Values estimated by a neural network for possibly hypothetical materials (not first-principles results)

Crystal, Symmetry, Method, Remark, Result
PbPr2S4, I-42d, ML-r²SCAN and r²SCAN+rVV10, -, high-frequency relative permittivity 9
Hf3RhFe2, P4/mmm, ML-r²SCAN, -, Drude plasma energy ħΩ_p 4.0 eV
AlCrIn2O6, R3, ML-HSE06, -, heat of formation -2.2 eV/atom
Cd(0001) in contact with ZrO2-terminated BaZrO3(001), -, ML-r²SCAN+rVV10, this method failed a lab check, W_sep 0.7 J/m2